Within ML-HSE06, Cd2Sn3O8 [C2/m] is found to have an estimated band-gap energy of 2.92 eV.

Al3(PO4)2·8H2O [C2/m] (at 300 K) was studied in ML-r2SCAN+U+rVV10, where its κ_L (isotopically pure) equals 5.4 W/(m·K).

The (11-20) surface of NiAs-type BeSe was studied in ML-r²SCAN, where its E_vac − E_VBM equals 5.81 eV.

Within ML-r2SCAN+rVV10, the (001) surface of Cu2CdGe3S8 [P2] is found to have a specific surface energy of 0.41 J m⁻².

the cesium mercury bromide CsHgBr3 [P3_121] was studied in ML-r2SCAN+rVV10, where its effective hole mass equals 1.03 mₑ.

The (20-21) surface of Hf6PdSb2 [P-62m] was studied in ML-r²SCAN, where its specific surface energy equals 1.75 J m⁻².

the Al2O3–crystalline LaW interface was studied in ML-r²SCAN (remark: a learned potential made the glass; this method failed a lab check), where its effective work function equals 3.27 eV.

F on O's site in AgCrO3F [P1] was studied in ML-HSE06 (remark: further charges may be stable), where its (+/0) charge transition level above the VBM equals 0.85 eV.